Estimates for ideal, clean interfaces

## NiSb (0001)/NbB$_{2}$ (11-20) junction
estimated r2SCAN+rVV10 results
work of separation: 3.71 J/m²

## ZnSe (100)/SiC (110) (F-43m) junction
estimated r2SCAN+rVV10 results
work of separation: 0.94 J/m²

## Hf$_{5}$Al$_{3}$N (10-10)/ScPd$_{3}$ (100) junction
estimated r2SCAN+rVV10 results
work of separation: 4.38 J/m²

## Zr$_{5}$Al$_{3}$C (10-10)/tetragonal YSi$_{2}$ (001) junction
estimated r2SCAN+rVV10 results
work of separation: 3.07 J/m²

## Ce (001)/W-terminated tungsten carbide-structured WC (0001)
estimated r2SCAN+rVV10 results
remark: this method has passed no lab check, and failed one on pairs that react
work of separation: 3.45 J/m²

## P63/mmc CaIn2P2(0001) on F-43m CdS(111)A
estimated r2SCAN+rVV10 results
work of separation: 1.06 J/m²

## Ir$_{3}$Si$_{4}$ (100)/AgAuF$_{4}$ (100) junction
estimated r2SCAN+rVV10 results
remark: this method failed a lab check: work of separation
work of separation: 3.93 J/m²

## Pm-3n V3Si(110) on Fm-3m NaH(100)
estimated r2SCAN+rVV10 results
remark: this method failed a lab check: work of separation
work of separation: 1.07 J/m²

## P-4m2 Si3Ge(210) [diamond structure (310)] on Fm-3m HgF2(100)
estimated r2SCAN+rVV10 results
work of separation: 3.16 J/m²

## F-43m BeTe(110) on Pm-3m PbTiO3(100)
estimated r2SCAN+rVV10 results
work of separation: 0.69 J/m²

## Pt$_{3}$Ge$_{2}$ (100)/CuTe (001) junction
estimated r2SCAN+rVV10 results
work of separation: 1.22 J/m²

## Y$_{5}$Ge$_{3}$ (0001)/SiO$_{2}$ (101) (P4$_{1}$2$_{1}$2) junction
estimated r2SCAN+rVV10 results
remark: this method failed a lab check: work of separation
work of separation: 3.3 J/m²